These calculated values have been blurred a little, so none is exact.

Note on Mo0.25W0.75Te2 on MoTeS (remark: unreliable, as it has next to no gap): CBM of Mo0.25W0.75Te2 relative to MoTeS with approximate r2SCAN+rVV10 with HSE06 band edges is about 1.66 eV.
Estimated interface separation energy for MoSe2 (0001) on InGaP2 (112) [zincblende (110)] (approximate r2SCAN+rVV10): about 0.34 J/m².
System: migration of the arsenic interstitial in ZnSe (q=+1); functional: approximate r²SCAN; 3D migration barrier: about 0.91 eV.
Result for PtTe2/Mo0.75W0.25Se2 bilayer (remark: this method failed a lab check: barrier for holes), approximate r2SCAN+rVV10 with HSE06 band edges level, VBM of Mo0.75W0.25Se2 relative to PtTe2: about -1.22 eV.
